All results below come from a machine-learned surrogate that estimates what the named method would give; none is a calculation or measurement. Some random noise has been added.

We consider ZrO2 (P21/c) containing the Ti_i defect and Ta at an interstitial site as nearest neighbours, for which the ML-predicted HSE06 binding energy (separated minus paired, all defects neutral) is -0.4 eV.
For a system consisting of the Mo interstitial adjacent to the F_i defect in GaAs, the ML-predicted HSE06 neutral-pair binding energy (positive when the pair is more stable than its separate neutral parts) is 1.2 eV.
In ML-predicted HSE06, the defect-defect binding energy associated with the nearest-neighbour configuration of a single Pd atom replacing Mo and a single Pt adatom in monolayer MoS2 (remark: all defects neutral) is 3.2 eV.
The ML-predicted HSE06 functional places the binding energy (drop in energy from two distant neutral defects to one neutral pair) for 3C-SiC containing substitutional O on the C site and the Ti interstitial as nearest neighbours at 1.62 eV.
The short answer is that the ML-predicted HSE06 defect-pair binding energy (all species neutral, positive for attraction) for interstitial Ru in the first coordination shell of a single Co interstitial in BeO (P63mc) is 0.0 eV.
Based on ML-predicted HSE06, the association energy (energy released on pairing, with all species neutral) for the Pt-on-B substitution in the first coordination shell of one Al atom in place of a host B atom in BN (P63/mmc) is estimated at about 0.7 eV.
For the pair binding energy (energy of the isolated neutral defects minus that of the neutral pair) of GaN (P63mc) containing the Fe_i defect and one Ni atom in place of a host Ga atom as nearest neighbours, ML-predicted HSE06 yields 3.0 eV.
ML-predicted HSE06 defect binding energy (pair and separate parts all uncharged, positive means bound) for S substituting for N adjacent to the Ag interstitial in β-Si3N4: about 0.3 eV.
In the case of the first-neighbour pair formed by the Na_i defect and Ca substituting for Si in 3C-SiC, the defect-pair binding energy (all species neutral, positive for attraction) from ML-predicted HSE06 is 3.3 eV.
